Estimated by a model fitted to DFT

ML-estimated HSE06 run on ZrO2, mobile interstitial Ge with charge 0, tetragonal finished: migration barrier = 1.27 eV